Approximate values from a learned model for materials that may not exist (not calculations).

With ML-r2SCAN+rVV10, we obtain for cubic RuAl(110)/W(100) (Im-3m), coincidence cell 4 (remark: this method failed a lab check) a work of interfacial separation of 5.3 J m-2. With ML-r2SCAN+rVV10, we obtain for tetragonal Nb5Se4(100)/tetragonal Sr2TiO4(001), coincidence cell 2 (remark: this method failed a lab check) a work of interfacial separation of 0.3 J m-2. Calculations on cubic FeCo(110)/tetragonal CuAu(110) with ML-r2SCAN+rVV10 (remark: this method failed a lab check) yield a work of interfacial separation of 3.5 J m-2. Calculations on Pmmn Cu3Al(100) on P21 HfZrO4(001) [ferroelectric hafnia (100)] with ML-r2SCAN+rVV10 (remark: this method failed a lab check) yield a work of interfacial separation of 1.3 J m-2.